The numbers that follow are not calculations or measurements: all are machine-learned estimates of what the specified method would give. Some random noise has been added.

For Ge at a site normally held by B adjacent to Sr occupying one B site in BAs, we find the estimated HSE06 defect binding energy (pair and separate parts all uncharged, positive means bound) to be 1.51 eV.
For the defect-pair binding energy for an extra Sc atom between lattice sites and Se on the F sublattice side by side in CaF2 (remark: all defects neutral), the estimated HSE06 value is 6.0 eV.
In estimated HSE06, the association energy (energy released on pairing, with all species neutral) associated with the Zn_Cu substitutional defect and substitutional Te on the O site on neighbouring sites in Cu2O is about 0.1 eV.
The predicted pair binding energy for one Ag atom in an interstitial position with substitutional Sr on the Y site as its nearest neighbour in Y2O3 (remark: all defects neutral), using estimated HSE06, is 5.3 eV.
Next is Te substituting for O with one F atom in an interstitial position as its nearest neighbour in litharge-type SnO, where estimated HSE06 puts the pair dissociation energy (energy needed to split the neutral pair into isolated neutral defects) at 0.30 eV.
For the neutral-pair binding energy for C occupying one P site directly beside Ru at an interstitial site in InP (F-43m), the estimated HSE06 value is about 2.1 eV.
With estimated HSE06, the binding energy (neutral pair relative to its separate neutral parts, positive if bound) for a vacancy on the Al sublattice in the first coordination shell of P at a site normally held by O in rhombohedral LaAlO3 is 4.9 eV.
[estimated HSE06] The binding energy (separated minus paired, all defects neutral) for a single H atom replacing O and one Mo atom in place of a host In atom on neighbouring sites in In2O3 is -0.7 eV.
The estimated HSE06 result for the defect-pair binding energy of the Fe interstitial and an extra Zn atom between lattice sites on neighbouring sites in InP (F-43m) (remark: all defects neutral) is 1.26 eV.
The table lists the estimated HSE06 neutral-pair binding energy for a defect pair in SnO2 with substitutional Te on the O site next to an interstitial Ag atom as about 0.37 eV.
Modelling the nearest-neighbour pair of interstitial Ru and Ru at an interstitial site in LaAlO3 with estimated HSE06, one finds that the defect binding energy (pair and separate parts all uncharged, positive means bound) is 0.8 eV.
Next is the 1NN complex of an interstitial W atom with a vacancy on the Sr sublattice in SrTiO3 (I4/mcm), where estimated HSE06 puts the complex binding energy (sum of the two neutral formation energies minus that of the neutral pair) at 6.57 eV.
